Surrogate-model predictions

Compound, Theory, Remark, W_sep [J/m2]
MoO₃ (100) (Pnma)/RbSmO₂ (101̄4) (R3̄m), ML-estimated r²SCAN+rVV10, -, 1.14
MnPt (110) (P4/mmm)/CuInS₂ (110) (I4̄2d), ML-estimated r²SCAN+rVV10, this method failed a lab check: work of separation, 1.64
PdGa (110) (P2₁3)/LaZn₅ (112̄1) (P6/mmm), ML-estimated r²SCAN+rVV10, -, 2.78
Ir₃Si (101) (I4/mcm)/ZrB₂ (112̄0) (P6/mmm), ML-estimated r²SCAN+rVV10, -, 4.96
HfC (100) (Fm3̄m)/Ba₃P₁₄ (010) (P2₁/c), ML-estimated r²SCAN+rVV10, this method failed a lab check: work of separation, 0.82
LaBi (100) (Fm3̄m)/LaPt₂ (111) (Fd3̄m), ML-estimated r²SCAN+rVV10, -, 1.73
LaNi₂ (100) (Fd3̄m)/Sm (0001) (P6₃/mmc), ML-estimated r²SCAN+rVV10, -, 2.38
Pm-3m Ni3Ge(111) on I4/mmm WSi2(101), ML-estimated r²SCAN+rVV10, -, 3.76
Fd-3m HfW2(110) on F-43m SiC(110), ML-estimated r²SCAN+rVV10, this method failed a lab check: work of separation, 4.76
Ti₃SiC₂ (0001) (P6₃/mmc)/TaNi₂ (110) (I4/mmm), ML-estimated r²SCAN+rVV10, -, 4.56
CuPd(110) on NbSi2(11−21) (C40 structure), ML-estimated r²SCAN+rVV10, "this method has passed no lab check, and failed one on pairs that react", 3.71
AuZn (111) (Pm3̄m)/LaCuO₃ (011̄2) (R3̄c), ML-estimated r²SCAN+rVV10, -, 3.52